Estimates, from a fitted model

For each compound: ML-estimated effective electron mass [m_e]; ML-estimated energy of formation [eV/atom]; ML-estimated heat conductivity [W/(cm K)]; ML-estimated average atomic volume [Å^3]
Ag3HBr4: 0.331 -0.45 0.0038 24.4
In0.74Ga0.26Sb: 0.0192 -0.15 0.062 32.6
P4BaO11: 0.54 -2.64 0.019 13.54
indium monofluoride: 0.306 -1.80 0.038 20.0
Er0.25Y0.75N: 0.244 -1.95 0.063 14.36
Hg3Sb8Te9Se6: 0.148 -0.19 0.0055 29.3
Tb2Ag3BiS6: 0.468 -1.08 0.0046 22.2
NaBSe2: 1.52 -0.63 0.023 23.3
SbO: 0.451 -1.20 0.035 18.10
Pb0.95Eu0.05Te: 0.065 -0.43 0.017 33.3
SrHgTe2: 0.157 -1.01 0.0058 33.0
Rb2AgAs: 0.317 -0.41 0.009 32.9
CdBi3Se3Cl5: 0.388 -0.81 0.0054 27.0
Be2As: 0.419 -0.11 0.25 12.79
Gd0.8La0.2Cl3: 25.8 -2.64 0.011 25.1
AsBr5O5: 1.20 -0.36 0.013 22.8
BaGd2O4: 0.75 -3.56 0.018 16.25
NaBeP: 0.58 -0.57 0.15 17.20
Cd1.15In1.64Sc0.06Sn0.15O4: 0.225 -1.77 0.044 13.28
Hf0.2Zr0.8S2: 0.66 -1.76 0.049 22.6
Tb2Te2S: 0.421 -1.86 0.012 29.1